Values estimated by a neural network for materials that may not exist (not calculations).

[ML-r2SCAN+rVV10 shifted to the HSE06 gap] cesium potassium magnesium fluoride CsKMg2F6 [No. 63]: efficiency of an ideal solar cell 0.5 μm thick by direct absorption = 0.0 %